ML estimates for real and hypothetical materials (not simulated directly).

ML-r²SCAN run on amorphous Fe0.63Hf0.2Ta0.05Si0.12 (remark: a learned potential made the glass) finished: mean coordination number = 12.4
ML-r²SCAN run on amorphous Co0.52Zr0.19Fe0.16Y0.13 (remark: a learned potential made the glass) finished: mean coordination number = 12.1
ML-r2SCAN+rVV10 run on amorphous In0.33Ge0.27Se0.4 (remark: a learned potential made the glass) finished: mean coordination number = 3.5
ML-r2SCAN+rVV10 run on amorphous Al0.07As0.22Te0.54Se0.17 (remark: a learned potential made the glass) finished: mean coordination number = 2.5
ML-r2SCAN+rVV10 run on amorphous C57H35Ta8 at 1.927 g/cm³ (remark: a learned potential made the glass; the potential biases the coordination) finished: mean coordination number = 3.5
ML-r2SCAN+rVV10 run on amorphous Sb0.08Te0.77Se0.05S0.1 (remark: a learned potential made the glass) finished: mean coordination number = 2.3
ML-r2SCAN+rVV10 run on amorphous Ge21Se41Te38 (remark: a learned potential made the glass) finished: mean coordination number = 2.5
ML-r²SCAN run on amorphous Ni0.46Hf0.28Al0.26 (remark: a learned potential made the glass) finished: mean coordination number = 12.0
ML-r2SCAN+rVV10 run on amorphous Ge0.14Te0.55Se0.31 (remark: a learned potential made the glass) finished: mean coordination number = 2.4
ML-r2SCAN+rVV10 run on amorphous P0.13Te0.33Se0.54 (remark: a learned potential made the glass) finished: mean coordination number = 2.2
ML-r²SCAN run on amorphous Fe71In19Ni10 (remark: a learned potential made the glass) finished: mean coordination number = 12.1
ML-r²SCAN run on amorphous Sr0.55Ge0.35Si0.1 (remark: a learned potential made the glass) finished: mean coordination number = 9.0
ML-r²SCAN run on amorphous Zr0.59Ca0.34Si0.07 (remark: a learned potential made the glass) finished: mean coordination number = 12.1
ML-r2SCAN+rVV10 run on amorphous Ge0.14Sb0.04Te0.35Se0.47 (remark: a learned potential made the glass) finished: mean coordination number = 2.4
ML-r2SCAN+rVV10 run on amorphous Ga0.23Al0.18Se0.15S0.44 (remark: a learned potential made the glass) finished: mean coordination number = 3.5
ML-r²SCAN run on amorphous Ta45B30Co25 (remark: a learned potential made the glass) finished: mean coordination number = 11.7